formula, space group, functional, interband contribution to ε2 at 2 eV
BaCa2Ga4, Immm, ML-DFT-r2SCAN, 14.2
CFe3Ni6P2Sc3, P4mm, ML-DFT-r2SCAN, 20.2
Sc4RhGa3, P4/mmm, ML-DFT-r2SCAN, 22.9
LaOTa2Te12, Pm, ML-DFT-r2SCAN, 14.2
S3Se3SiY8, R-3m, ML-r²SCAN+rVV10, 7.2
Sr2ZnIn2, C2/m, ML-DFT-r2SCAN, 15.7
YPdB4, I4/mmm, ML-DFT-r2SCAN, 15.5
Ag6AuHfMg3Rh2, P-6m2, ML-DFT-r2SCAN, 16.0
Ir2CuB, Cmcm, ML-DFT-r2SCAN, 20.0
CoHfMgPt, F-43m, ML-DFT-r2SCAN, 18.3
HgRb, Cmcm, ML-DFT-r2SCAN, 2.08
InIr6Sc5, Immm, ML-DFT-r2SCAN, 13.8
BaIrNb7Sr6V, P4/mmm, ML-DFT-r2SCAN, 14.7
B2Ir3, R-3c, ML-DFT-r2SCAN, 17.3
Ba2MgIr3As4, P-4m2, ML-DFT-r2SCAN, 7.7
Ag4SiSr2Zn3, P-4m2, ML-DFT-r2SCAN, 14.5
HfRh2Sn, P63/mmc, ML-DFT-r2SCAN, 13.5
Fe6Pt2RuTe3, Cmcm, ML-DFT-r2SCAN, 21.3
AuCo2Y, R-3m, ML-DFT-r2SCAN, 21.2
BaGa2Ru2, P4/nmm, ML-DFT-r2SCAN, 18.8
Ge15Hf24Mn, Imm2, ML-DFT-r2SCAN, 17.3
ZrRuP2, P63/mmc, ML-DFT-r2SCAN, 19.4
Sc2MgNb, P4/mmm, ML-DFT-r2SCAN, 17.8
Ba2InPdSn12, Pmma, ML-DFT-r2SCAN, 27.4
Ba2MnNi6, Fmm2, ML-DFT-r2SCAN, 17.4
LaPd4Si2Sr, C2/m, ML-DFT-r2SCAN, 10.2
As4Hf2TiY, Imma, ML-DFT-r2SCAN, 10.1
BaSi2Y, Pmc21, ML-DFT-r2SCAN, 12.9
Co5Ga7Ru3ScTc9, P312, ML-DFT-r2SCAN, 30.4
Ca7Cu21Ga35Hf5Zr, R3m, ML-DFT-r2SCAN, 25.8
CaSc2Yb9, P4/mmm, ML-DFT-r2SCAN, 15.3
CaGa2Ru, P4/mmm, ML-DFT-r2SCAN, 15.8